Rough figures, taken from calculations and perturbed at random

Formula & System & Functional & Remark & Ε(+2/+1) referenced to the valence band edge [eV] \\
\hline
hafnon (HfSiO4) & Si on Hf's site & approximate HSE06 & the host may rearrange around Si_Hf(+2) & 0.95 \\